Neural-network predictions

| Compound | Theory | Remark | Result |
|---|---|---|---|
| Pm-3n Nb3Au(100)/P63/mcm Ti5Si3(0001) junction | ML-r2SCAN+rVV10 | this method failed a lab check | W_sep 4.53 J/m^2 |
| TaB2/BAs(001) Schottky junction | ML-r²SCAN | - | interfacial energy 1.65 J/m^2 |
| melt-quenched amorphous BiGeWOx (Bi:Ge:W = 49:29:22) | ML-r2SCAN+rVV10 | a learned potential made the glass | ΔE_f -1.74 eV per atom |
| Cmce Ba5Sb4(100) grown on F-43m ZnTe(100) | ML-r2SCAN+rVV10 with HSE06 band edges | - | ΔE_v (film relative to the substrate) 0.50 eV |